According to ML-r2SCAN, La₄Y₂Cu₂Si₉Au₂ (space group P3m1) has an average sound velocity of 3.37 km s⁻¹. At the ML-r2SCAN level, LaIn₂ (space group Imma) shows a Fermi-level density of states of 0.553 per eV per atom.